Machine-learning estimates, not calculations

[ML-DFT-HSE06] h-BN, Li–Mg defect pair (Li_i–Mg_B): binding energy of the complex for Mg_B^0 + Li_i^+ -> (Mg_B-Li_i)^+ (isolated defects minus complex) = 1.43 eV
[estimated DFT-HSE06] zinc-blende GaAs (space group F-43m), Na on Ga's site next to Se on As's site: binding energy of the complex for EF at the CBM (isolated defects minus complex) = 1.08 eV
[surrogate DFT-HSE06] wurtzite GaN (space group P63mc), C on N's site next to P on Ga's site: binding energy of the complex for neutral defects (isolated defects minus complex) = 3.78 eV
[ML-predicted DFT-HSE06] beta-Ga2O3, F–P defect pair (F_i–P_O): binding energy of the complex for neutral defects (isolated defects minus complex) = 2.62 eV
[ML-predicted DFT-HSE06] anatase TiO2, Fe–As defect pair (Fe_i–As_O): binding energy of the complex for As_O^3+ + Fe_i^2+ -> (As_O-Fe_i)^5+ (isolated defects minus complex) = -0.09 eV
[surrogate DFT-HSE06] molybdenite (MoS2) (space group P63/mmc), Fe–Cl defect pair (Fe_Mo–Cl_S): binding energy of the complex for neutral defects (isolated defects minus complex) = 0.14 eV
[ML-DFT-HSE06] baddeleyite-type HfO2, H–Be defect pair (H_i–Be_Hf): binding energy of the complex for Be_Hf^0 + H_i^+ -> (Be_Hf-H_i)^+ (isolated defects minus complex) = 1.01 eV
[ML-predicted DFT-HSE06] 2H-AlN, Li–Ti defect pair (Li_i–Ti_Al): binding energy of the complex for Ti_Al^0 + Li_i^+ -> (Ti_Al-Li_i)^+ (isolated defects minus complex) = 0.29 eV
[ML-estimated DFT-HSE06] zinc blende InP, W–S defect pair (W_In–S_P): binding energy of the complex for EF at the VBM (isolated defects minus complex) = -1.13 eV
[ML-estimated DFT-HSE06] sphalerite (ZnS), Mn–Mn defect pair (Mn_Zn–Mn_Zn): binding energy of the complex for Mn_Zn^- + Mn_Zn^0 -> (Mn_Zn-Mn_Zn)^- (isolated defects minus complex) = 0.34 eV
[ML-predicted DFT-HSE06] cubic Y2O3 (space group Ia-3), Hf on Y's site next to interstitial C: binding energy of the complex for Hf_Y^+ + C_i^+ -> (Hf_Y-C_i)^2+ (isolated defects minus complex) = -0.01 eV
[ML-estimated DFT-HSE06] sapphire (Al2O3), H–Fe defect pair (H_i–Fe_Al): binding energy of the complex for neutral defects (isolated defects minus complex) = 3.04 eV
[surrogate DFT-HSE06] CuAu-type In0.5Ga0.5As, Te–Li defect pair (Te_As–Li_In), modeled as an ordered alloy: binding energy of the complex for Li_In^2- + Te_As^+ -> (Li_In-Te_As)^- (isolated defects minus complex) = 0.9 eV
[ML-estimated DFT-HSE06] monoclinic ZrO2 (space group P21/c), P on Zr's site next to Si on Zr's site: binding energy of the complex for P_Zr^- + Si_Zr^0 -> (P_Zr-Si_Zr)^- (isolated defects minus complex) = 0.77 eV
[estimated DFT-HSE06] bixbyite In2O3 (space group Ia-3), Cu–Be defect pair (Cu_i–Be_In): binding energy of the complex for Be_In^0 + Cu_i^2+ -> (Be_In-Cu_i)^2+ (isolated defects minus complex) = 1.68 eV
[ML-estimated DFT-HSE06] diamond-cubic Ge, vanadium interstitial defect next to the vacancy: binding energy of the complex for V_Ge^2- + vanadium_i^+ -> (V_Ge-vanadium_i)^- (isolated defects minus complex) = 2.65 eV
[ML-predicted DFT-HSE06] cubic diamond (C), Li–As defect pair (Li_i–As_C): binding energy of the complex for As_C^+ + Li_i^0 -> (As_C-Li_i)^+ (isolated defects minus complex) = 1.02 eV
[surrogate DFT-HSE06] 4H-SiC (space group P63mc), O–K defect pair (O_i–K_Si): binding energy of the complex for K_Si^0 + O_i^0 -> (K_Si-O_i)^0 (isolated defects minus complex) = 1.78 eV
[ML-estimated DFT-HSE06] hafnon (HfSiO4), Y–Ge defect pair (Y_Hf–Ge_Hf): binding energy of the complex for Ge_Hf^0 + Y_Hf^- -> (Ge_Hf-Y_Hf)^- (isolated defects minus complex) = 0.12 eV
[ML-estimated DFT-HSE06] c-Si, Na–Mg defect pair (Na_i–Mg_Si): binding energy of the complex for Mg_Si^2- + Na_i^+ -> (Mg_Si-Na_i)^- (isolated defects minus complex) = 1.12 eV
[surrogate DFT-HSE06] β-Si3N4 (space group P63/m), vacancy–Li defect pair (V_Si–Li_Si): binding energy of the complex for Li_Si^+ + V_Si^0 -> (Li_Si-V_Si)^+ (isolated defects minus complex) = 2.56 eV